junction between In0.8125Ga0.1875As and In0.5625Ga0.4375P, coherently strained to (001)-oriented In0.625Al0.375As by ML-HSE06 + SOC (remark: this method failed a lab check) -> conduction band offset (In0.5625Ga0.4375P relative to In0.8125Ga0.1875As) 0.59 eV
In0.375Ga0.625As/In0.5625Al0.4375P on GaAs(001) by ML-HSE06 + SOC (remark: this method failed a lab check) -> conduction band offset (In0.5625Al0.4375P relative to In0.375Ga0.625As) 0.54 eV
In0.125Al0.375Ga0.5N/Al0.375Ga0.625N on GaN(0001) by ML-HSE06 + SOC (remark: this method failed a lab check) -> conduction band offset (Al0.375Ga0.625N relative to In0.125Al0.375Ga0.5N) 0.39 eV
junction between In0.5625Al0.0625Ga0.375P and In0.25Ga0.75As0.8125P0.1875, coherently strained to (001)-oriented GaAs by ML-HSE06 + SOC (remark: this method failed a lab check) -> conduction band offset (In0.25Ga0.75As0.8125P0.1875 relative to In0.5625Al0.0625Ga0.375P) -0.28 eV
junction between In0.5625Ga0.4375As and Hg0.5Cd0.5S0.625Se0.375, coherently strained to (001)-oriented AlAs0.875Sb0.125 by ML-HSE06 + SOC (remark: this method failed a lab check) -> conduction band offset (Hg0.5Cd0.5S0.625Se0.375 relative to In0.5625Ga0.4375As) -0.57 eV
junction between Zn0.375Cd0.625Se and Zn0.4375Cd0.3125Mg0.25Se, coherently strained to (001)-oriented InP by ML-HSE06 + SOC (remark: this method failed a lab check) -> conduction band offset (Zn0.4375Cd0.3125Mg0.25Se relative to Zn0.375Cd0.625Se) 0.36 eV
junction between GaAs0.125Sb0.875 and Al0.625Ga0.375As0.6875P0.3125, coherently strained to (001)-oriented GaAs by ML-HSE06 + SOC (remark: this method failed a lab check) -> conduction band offset (Al0.625Ga0.375As0.6875P0.3125 relative to GaAs0.125Sb0.875) -0.03 eV
junction between Si0.5Ge0.5 and Si0.96875Sn0.03125, coherently strained to (001)-oriented Si0.25Ge0.75 by ML-HSE06 + SOC (remark: this method failed a lab check) -> conduction band offset (Si0.96875Sn0.03125 relative to Si0.5Ge0.5) -0.38 eV
Al0.875Ga0.125Sb/Zn0.5Cd0.5Se0.5625Te0.4375 on AlAs0.25Sb0.75(001) by ML-HSE06 + SOC (remark: this method failed a lab check) -> conduction band offset (Zn0.5Cd0.5Se0.5625Te0.4375 relative to Al0.875Ga0.125Sb) -0.72 eV
In0.625Ga0.375As/Al0.4375Ga0.5625As0.5625Sb0.4375 on InP(001) by ML-HSE06 + SOC (remark: this method failed a lab check) -> conduction band offset (Al0.4375Ga0.5625As0.5625Sb0.4375 relative to In0.625Ga0.375As) 0.93 eV
junction between Al0.375Ga0.625Sb and MgS0.1875Se0.8125, coherently strained to (001)-oriented InP by ML-HSE06 + SOC (remark: this method failed a lab check) -> conduction band offset (MgS0.1875Se0.8125 relative to Al0.375Ga0.625Sb) -0.07 eV
junction between In0.5625Al0.4375As0.75P0.25 and Al0.3125Ga0.6875As, coherently strained to (110)-oriented GaSb by ML-HSE06 + SOC (remark: this method failed a lab check) -> conduction band offset (Al0.3125Ga0.6875As relative to In0.5625Al0.4375As0.75P0.25) -0.20 eV
junction between AlAs0.875P0.125 and In0.3125Al0.5Ga0.1875P, coherently strained to (001)-oriented GaAs by ML-HSE06 + SOC (remark: this method failed a lab check) -> conduction band offset (In0.3125Al0.5Ga0.1875P relative to AlAs0.875P0.125) -0.01 eV
In0.9375Ga0.0625As/AlP on InP(110) by ML-HSE06 + SOC (remark: this method failed a lab check) -> conduction band offset (AlP relative to In0.9375Ga0.0625As) 0.42 eV
MgS0.875Te0.125/In0.9375Al0.0625As0.5P0.5 on Ge(001) by ML-HSE06 + SOC (remark: this method failed a lab check) -> conduction band offset (In0.9375Al0.0625As0.5P0.5 relative to MgS0.875Te0.125) -0.84 eV
GaP/AlAs0.0625P0.9375 on InAs0.375P0.625(001) by ML-HSE06 + SOC (remark: this method failed a lab check) -> conduction band offset (AlAs0.0625P0.9375 relative to GaP) 0.00 eV